At the ML-r2SCAN+rVV10 level, amorphous 35.9Ta2O5·35Lu2O3·29.1HfO2 (remark: a learned potential made the glass) shows a mass density of 8.80 g cm⁻³.